Machine-learning estimates for possibly hypothetical materials

Crystal  Symmetry  Method  Reflectance (633 nm) [%]
Y2Ta4NiN8  I4/mmm  ML-r²SCAN  34.1
InTiGa2N  P4/mmm, tetragonal  ML-r²SCAN  60.5
Al2Au4CuSr  R-3m, rhombohedral  ML-r²SCAN  72.5
Ru2IrS6  P-31m  ML-r²SCAN  38.4
Mg7Ca2  R-3m, rhombohedral  ML-r²SCAN  78.4
Mn5Ag2Ca4  P2/m, monoclinic  ML-r²SCAN  58.7
Se2Mn3C9P7  P-6, hexagonal  ML-r²SCAN  31.6
La4CuSn3Ru2Rh  Pm-3m  ML-r²SCAN  51.0
BaCa2P6Au15  Immm, orthorhombic  ML-r²SCAN  46.1
Sr2GaBiP  P21/m  ML-r²SCAN+rVV10  31.5
Cu6IrZr  I4mm, tetragonal  ML-r²SCAN+rVV10  56.5
GaZn3Ni4  P4/mmm, tetragonal  ML-r²SCAN  60.8